| Formula | Space group | Theory | Shear modulus [GPa] |
|---|---|---|---|
| MnCoZnGa | No. 166 | ML-r2SCAN | 55 |
| KTiNbO5 | No. 62 | ML-PBEsol | 36.2 |
| Cu3ScTe4 | P-43m | ML-r2SCAN | 8.3 |
| ZnIn2Sb2Te | No. 156 | ML-r²SCAN+rVV10 | 21.7 |
| Fe6B35Mo9Pt5 | Pnma | ML-r2SCAN | 193 |
| RuSbAl | No. 31 | ML-r²SCAN+rVV10 | 68 |
| InGaNi4Sb2O12 | R3 | ML-r2SCAN | 90 |
| PdZn3Bi8 | No. 148 | ML-r2SCAN | 14.1 |